Calculated results with some random noise added

rhombohedral LaAlO3, nitrogen on the oxygen site complexed with an oxygen-site vacancy (NO–VO)
functional: approximate HSE06 hybrid DFT
donor ionization energy (+/0): 1.72 eV

hexagonal BN, carbon on the boron site complexed with oxygen on the nitrogen site (CB–ON)
functional: approximate HSE06 hybrid DFT
trap depth E_c − E_t (0/−): 0.28 eV

o-HfO2 (space group #29), silicon on the hafnium site complexed with tantalum on the hafnium site (SiHf–TaHf)
functional: approximate HSE06 hybrid DFT
remark: some electrons of Si_Hf–Ta_Hf(-4) may be the host's own; some electrons of Si_Hf–Ta_Hf(-6) may be the host's own; Si_Hf–Ta_Hf(-6) may not be converged; the host may rearrange around Si_Hf–Ta_Hf(-6); the host may rearrange around Si_Hf–Ta_Hf(-4)
trap depth E_c − E_t (4−/6−): 0.03 eV

hexagonal La2O3 (space group #164), fluorine on the oxygen site complexed with nitrogen on the oxygen site (FO–NO)
functional: approximate HSE06 hybrid DFT
remark: F_O–N_O(+2) has rearranged away from the named sites; the host may rearrange around F_O–N_O(+2); F_O–N_O(+1) is lower with its parts further apart
trap depth E_c − E_t (2+/+): 2.92 eV